Machine-learning estimates for possibly hypothetical materials

ML-r2SCAN run on TmPt4Mg (Cmmm) finished: Fermi-level density of states g(EF) in the presence of SOC = 0.397 per eV per atom
ML-r2SCAN+U run on Fe6NiRh7O21 (P-1), 300 K finished: frequency ω at which the normalized cumulative κL reaches 50% = 71.9 cm⁻¹